# Predictions of a model fitted to DFT

ML-r²SCAN gives trigonal LaO15P3Sb2Si (P312, no. 149) a splitting between the lowest and second-lowest conduction bands of 0.33 eV. ML-r²SCAN predicts that AlYPt (Amm2) has a minimum unscreened plasma frequency of 2.83 eV.